# ML estimates for possibly hypothetical materials

A dilute Cu solute in body-centered cubic Mo was studied in ML-r²SCAN, where its enthalpy of dissolution of the solute from its elemental form equals 1.12 eV.